formula  space group  functional  remark  result
bilayer Ni2PTe2  -  ML-r2SCAN+rVV10  this method failed a lab check  work of adhesion 0.36 J/m²
GaAsP (P content 31.25%)/GaAsP (P content 43.75%) interface (substrate: Si₀.₅Ge₀.₅(001))  -  ML-HSE06+SOC  this method failed a lab check  CBO (second layer relative to the first layer) 0.1 eV
film of Pd(111) on Ti₂N(111)  -  ML-r2SCAN+rVV10  this method failed a lab check  interfacial work of separation 4.0 J/m²
La3RuIn  Pm-3m  ML-r²SCAN  -  formation energy from the elements -0.4 eV atom⁻¹